Estimated by a model fitted to DFT

Crystal	Space group	System	Functional	Result
bulk 2H-WSe2	-	one As atom in place of a host W atom immediately neighbouring the Ti-on-W substitution	surrogate HSE06	energy lowering upon pairing, As_W(-1) + Ti_W(-1) → As_W–Ti_W(-2) -0.24 eV
rhombohedral LaAlO3	R-3c	C_Al-Mg_Al complex	ML-HSE06	binding energy at E_F = mid-gap 0.39 eV
4H-SiC	-	Se occupying one Si site next to the S-on-C substitution	surrogate HSE06	binding energy (positive if they attract) (S_C(0) + Se_Si(0) → S_C–Se_Si(0)) 1.56 eV
crystalline InGaZnO4, with Ga and Zn ordered in rows	-	arsenic atom occupying a zinc site next to tin replacing a zinc atom	ML-estimated HSE06	binding energy (attraction positive) for As_Zn(+1) + Sn_Zn(+1) + e⁻ → As_Zn–Sn_Zn(+1) 0.02 eV
bixbyite Y2O3	-	nearest-neighbor pair of Cl at an O site and Al replacing an Y atom	ML-HSE06	binding energy (positive if they attract) (Al_Y(+2) + Cl_O(+2) → Al_Y–Cl_O(+4)) 0.7 eV
wurtzite ZnO	-	nearest-neighbour pair of substitutional Ta on the Zn site and Cu on the Zn sublattice	ML-HSE06	binding energy (positive if they attract) (between neutral defects) 0.63 eV
α-Al2O3	-	C at a site normally held by Al and Fe substituting for Al side by side	ML-predicted HSE06	energy gain upon C_Al(0) + Fe_Al(-1) → C_Al–Fe_Al(-1) 1.09 eV
wurtzite GaN	P63mc	one C atom in an interstitial position adjacent to the Hf_Ga substitutional defect	surrogate HSE06	binding energy (positive if they attract) (Hf_Ga(+1) + C_i(+2) → Hf_Ga–C_i(+3)) -0.84 eV
zircon, ZrSiO4	-	Ge substituting for Si directly beside one N atom in place of a host O atom	estimated HSE06	pair binding energy at total charge -3 -0.84 eV
monoclinic HfO2	-	Ba on Hf's site next to interstitial Na	ML-estimated HSE06	binding energy in the neutral charge state 4.42 eV
β-Si3N4	-	hafnium atom occupying a silicon site next to a sodium atom at an interstitial site	ML-HSE06	binding energy of the complex formed via Hf_Si(-1) + Na_i(+1) → Hf_Si–Na_i(0) 1.02 eV
orthorhombic Si2N2O	-	C_Si-H_i pair	ML-predicted HSE06	binding energy for E_F pinned at mid-gap 1.04 eV